These calculated values have been blurred a little, so none is exact

Task: estimate the approximate HSE06 result for Zr on Sc's site next to Zr on Sc's site in bixbyite Sc2O3.
Answer: binding energy (positive if they attract) (Zr_Sc(+1) + Zr_Sc(+1) → Zr_Sc–Zr_Sc(+2)) -0.07 eV

Task: estimate the approximate HSE06 result for a complex of the Nb-on-Mo substitution and an empty S lattice site at nearest-neighbour separation in 2H-MoS2 (P63/mmc).
Answer: neutral complex dissociation energy 0.08 eV

Task: estimate the approximate HSE06 result for interstitial Mn and the Au-on-Si substitution on neighbouring sites in diamond cubic Si (Fd-3m).
Answer: binding energy evaluated at the conduction band's bottom 1.37 eV

Q: What does approximate HSE06 give for the N_O-S_O pair in monoclinic HfO2 (remark: a level of N_O–S_O may be missing)?
A: The binding energy for all-neutral constituents is 0.45 eV.

Q: What does approximate HSE06 give for N substituting for O with the Si-on-In substitution as its nearest neighbour in bixbyite In2O3 (Ia-3) (remark: N_O–Si_In(+5) has rearranged away from the named sites; N_O–Si_In(+5) may not be converged; the host may rearrange around N_O–Si_In(+5))?
A: The binding energy (positive if they attract) (N_O(+4) + Si_In(+1) → N_O–Si_In(+5)) is -0.05 eV.

Task: estimate the approximate HSE06 result for Li on Mg's site next to a vacancy of Mg in B1 MgO.
Answer: energy lowering upon pairing, Li_Mg(-1) + v_Mg(-2) → Li_Mg–v_Mg(-3) -1.14 eV

Task: estimate the approximate HSE06 result for boron on the aluminum site paired with an aluminum vacancy in wurtzite AlN (remark: B_Al–v_Al(+3) can rearrange into a lower defect; the host may rearrange around B_Al–v_Al(+3); B_Al–v_Al can rearrange into a lower defect; v_Al can rearrange into a lower defect).
Answer: defect-pair binding energy for B_Al(+1) + v_Al(+1) + h⁺ → B_Al–v_Al(+3) 0.35 eV

Task: estimate the approximate HSE06 result for the nearest-neighbour configuration of Ga substituting for Al and Ge substituting for Al in alpha-Al2O3 (R-3c).
Answer: neutral binding energy 0.24 eV

Task: estimate the approximate HSE06 result for N on the O sublattice next to Si at a site normally held by Zr in monoclinic ZrO2 (P21/c) (remark: the host may rearrange around N_O(+3)).
Answer: pair binding energy (N_O(+3) + Si_Zr(0) → N_O–Si_Zr(+3)) 2.55 eV

Task: estimate the approximate HSE06 result for C on As's site next to C on As's site in zinc-blende BAs.
Answer: energy lowering upon pairing, C_As(-1) + C_As(-1) + 2 h⁺ → C_As–C_As(0) 0.22 eV

Task: estimate the approximate HSE06 result for a single Al atom replacing Zr and La occupying one Hf site side by side in Hf0.5Zr0.5O2 in hafnia's polar orthorhombic form, with Hf and Zr in alternate (001) planes.
Answer: complex binding energy with E_F at mid-gap 0.09 eV

Task: estimate the approximate HSE06 result for O on the N site beside substitutional Al on the Ga sublattice in wurtzite GaN.
Answer: binding energy at E_F = the valence band's top 0.32 eV